Approximate values: calculated results with some random noise added.

The approximate r2SCAN (VASP, cutoff ev: 450, mesh ang: 32) value of the segregation energy per point defect for Co Σ11(113) GB + P_Co at the loose site is -0.01 eV.
The approximate DFT-HSE06 result for the transition level (+4/+2) below E_c of an oxygen divacancy (V(O)–V(O)) in monoclinic Ga2O3 (remark: v_O–v_O(+4) has rearranged away from the named sites) is about 2.1 eV.
Result for a bilayer with CF on top of WSe2 (remark: this method failed a lab check: barrier for holes), approximate r2SCAN+rVV10 with HSE06 band edges level, VBO (WSe2 relative to CF): 3.57 eV.
For the Q_d of diffusion of the Pd(Co)-V(Co) complex in hcp Co, approximate DFT-r2SCAN yields 2.72 eV.
In the approximate DFT-r2SCAN description of Mn in Ni at 750 K, the GB segregation free energy is -0.4 eV.
Next is C on the O site adjacent to Sn on the In site (C(O)–Sn(In)) in bixbyite In2O3 (Ia-3) (remark: at or just beyond a band edge in HSE06), where approximate PBE0 puts the acceptor level (0/−1) below E_c at about 0.37 eV.
